Surrogate-model predictions

Formula  Symmetry  Case  Functional  Pairing energy (EF at midgap, energy released on pairing) [eV]
HfO2 (hafnium oxide)  #29  N(O)–B(Hf) center  surrogate HSE  0.18